Approximate values from a learned model for known or invented materials (not simulated directly):

Q: What does ML-DFT-r2SCAN give for a-Al0.53Ga0.47O1.5 (remark: a learned potential made the glass)?
A: The DC dielectric constant is 9.9.

Q: What does ML-DFT-r2SCAN give for amorphous Si64La25Y11 oxynitride with 38% N (remark: a learned potential made the glass)?
A: The DC dielectric constant is 13.1.

Q: What does ML-DFT-r2SCAN give for amorphous silicon tantalum zirconium yttrium oxynitride (Ta/(Si+Ta+Zr+Y) = 0.25, Zr/(Si+Ta+Zr+Y) = 0.07, Y/(Si+Ta+Zr+Y) = 0.05, N/(N+O) = 0.34) (remark: a learned potential made the glass)?
A: The DC dielectric constant is 10.3.

Q: What does ML-DFT-r2SCAN give for amorphous Al40Hf31Si29 oxide (remark: a learned potential made the glass)?
A: The DC dielectric constant is 9.5.

Q: What does ML-DFT-r2SCAN give for a-Si0.47Mg0.3Al0.2B0.03O1.58 (remark: a learned potential made the glass)?
A: The DC dielectric constant is 6.39.

Q: What does ML-DFT-r2SCAN give for a-Si0.56B0.27Zr0.17O1.86 (remark: a learned potential made the glass)?
A: The DC dielectric constant is 5.31.

Q: What does ML-DFT-r2SCAN give for amorphous Si73C27 at 2.389 g/cm³ (remark: a learned potential made the glass)?
A: The DC dielectric constant is 17.1.

Q: What does ML-DFT-r2SCAN give for a-Bi0.55Ti0.27Ta0.18O1.81 (remark: a learned potential made the glass)?
A: The DC dielectric constant is 28.5.

Task: estimate the ML-DFT-r2SCAN result for amorphous zirconium silicon aluminum oxynitride (Si/(Zr+Si+Al) = 0.37, Al/(Zr+Si+Al) = 0.26, N/(N+O) = 0.06) (remark: a learned potential made the glass).
Answer: DC dielectric constant 10.9

Q: What does ML-DFT-r2SCAN give for amorphous silicon titanium oxynitride (Ti/(Si+Ti) = 0.15, N/(N+O) = 0.62) (remark: a learned potential made the glass)?
A: The DC dielectric constant is 8.8.

Task: estimate the ML-DFT-r2SCAN result for a-Ga0.47Hf0.42Ge0.11O1.77 (remark: a learned potential made the glass).
Answer: DC dielectric constant 14.0

Q: What does ML-DFT-r2SCAN give for a-Hf0.95La0.03Al0.02O1.98 (remark: a learned potential made the glass)?
A: The DC dielectric constant is 19.2.

Task: estimate the ML-DFT-r2SCAN result for a-Bi0.46Ta0.39Ti0.15O1.96 (remark: a learned potential made the glass).
Answer: DC dielectric constant 26.2

Task: estimate the ML-DFT-r2SCAN result for amorphous Sn70In17W7Hf6 oxide (remark: a learned potential made the glass).
Answer: DC dielectric constant 15.3

Task: estimate the ML-DFT-r2SCAN result for amorphous silicon phosphorus oxynitride (P/(Si+P) = 0.21, N/(N+O) = 0.6) (remark: a learned potential made the glass).
Answer: DC dielectric constant 6.76

Q: What does ML-DFT-r2SCAN give for amorphous Si77Pd23 oxynitride with 79% N (remark: a learned potential made the glass)?
A: The DC dielectric constant is 10.2.

Q: What does ML-DFT-r2SCAN give for a-Sr0.5Si0.4K0.06P0.04O1.43 (remark: a learned potential made the glass)?
A: The DC dielectric constant is 9.4.

Q: What does ML-DFT-r2SCAN give for amorphous Zr48W35Hf17 oxide (remark: a learned potential made the glass)?
A: The DC dielectric constant is 16.4.

Task: estimate the ML-DFT-r2SCAN result for a-La0.55Ti0.45O1.72 (remark: a learned potential made the glass).
Answer: DC dielectric constant 24.2

Task: estimate the ML-DFT-r2SCAN result for amorphous Al67H33 at 2.074 g/cm³ (remark: a learned potential made the glass).
Answer: DC dielectric constant 13.5

Q: What does ML-DFT-r2SCAN give for amorphous Hf52Si24Co24 oxide (remark: a learned potential made the glass)?
A: The DC dielectric constant is 13.2.

Q: What does ML-DFT-r2SCAN give for amorphous Si47Y44Al9 oxynitride with 15% N (remark: a learned potential made the glass)?
A: The DC dielectric constant is 11.5.

Task: estimate the ML-DFT-r2SCAN result for a-Se0.41S0.31Ge0.28 (remark: a learned potential made the glass).
Answer: DC dielectric constant 6.83

Q: What does ML-DFT-r2SCAN give for amorphous aluminum strontium magnesium oxynitride (Sr/(Al+Sr+Mg) = 0.08, Mg/(Al+Sr+Mg) = 0.05, N/(N+O) = 0.31) (remark: a learned potential made the glass)?
A: The DC dielectric constant is 9.5.